Estimates, from a fitted model

Columns: ML-estimated enthalpy of formation from the elements [eV per atom]; ML-estimated Debye temperature [kelvin]; ML-estimated modulus of compression [gigapascals]; ML-estimated volume per atom [Å³]
HO3 is -0.03 270 8.3 10.99
CCe is -0.47 286 88 18.91
Ca2HgI2O2 is -2.01 176 34.6 24.1
B0.73P0.27 is -0.36 1031 154 10.18
F13In2Li6Tl is -2.87 336 49.1 11.95
B6Na is -0.16 889 132 9.71
BaP6S30Sm4Ti4 is -1.20 261 32.8 23.4
Sr2Co6O11 is -1.69 412 124 11.27
Cu3Lu is -0.23 253 103 15.44
BaH6O7S is -1.59 300 31.3 10.79
Sr3SnIr2O9 is -2.10 345 165 12.89
BiNaOS is -1.15 230 46.1 19.52
DyH12Y3 is -0.63 495 79 9.79
RbSrBr3 is -2.32 147 17.3 37.5
NiO3Si is -2.38 663 141 10.12
Co2GaRh is -0.28 347 203 12.44
AlCo9Pd2 is -0.14 404 171 12.07
Ag2Au2HoTi18 is -0.14 333 115 17.75
BaSr2O3 is -2.99 362 84 18.37
Br11IrS2 is -0.24 119 10.9 31.4
F7La2Rb (space group P-1, #2) is -4.16 300 60 16.29
Mn4Pb3 is 0.07 205 49.9 19.92
Cu0.8832Ag0.0368Co2.07S4 is -0.50 357 117 15.23
GaV7 is -0.15 451 165 13.87
MnTeH6O7 is -1.24 403 51 9.10
CoF6Na3 is -2.69 395 46.9 12.33
As2PdS4 is -0.28 190 18.1 22.2
EuTl (space group Pm-3m, #221) is -0.55 145 33.0 31.1
Pr0.98La0.02FeO2.985 (space group Pnma, #62) is -2.83 479 175 11.97
KAu3 is -0.22 149 57 22.9
TiAl12 is -0.15 461 81 17.05
BaCO2 is -2.23 249 53 16.57